Machine-learning estimates, not calculations

| crystal | theory | remark | work of separation [J/m²] |
|---|---|---|---|
| Pd$_{13}$Te$_{3}$(111) [Fd$\bar{3}$m] deposited on ScB$_{2}$(0001) [P6/mmm] | surrogate r2SCAN+rVV10 | - | 4.3 |
| Pm-3m BaSnO3(100) on Cmce KO(010) | surrogate r2SCAN+rVV10 | - | 1.8 |
| SrSn(001) [Cmcm] deposited on InSbS$_{3}$(001) [Pnma] | surrogate r2SCAN+rVV10 | this method failed a lab check: work of separation | 0.8 |
| TiSi$_{2}$(021) [Cmcm] deposited on BeS(110) [F$\bar{4}$3m] | surrogate r2SCAN+rVV10 | this method failed a lab check: work of separation | 0.5 |
| Al(001) on VN(110) (rock salt structure) | surrogate r2SCAN+rVV10 | this method has passed no lab check, and failed one on pairs that react | 2.7 |
| K(110)/CuAl2-type W$_{2}$B(101) interface | surrogate r2SCAN+rVV10 | this method has passed no lab check, and failed one on pairs that react | 1.2 |
| P63/mmc Tm(0001) on P6/mmm LaZn5(10-10) | surrogate r2SCAN+rVV10 | - | 2.8 |
| W(100) [Im$\bar{3}$m] deposited on ThNiSn(110) [F$\bar{4}$3m] | surrogate r2SCAN+rVV10 | this method failed a lab check: work of separation | 3.7 |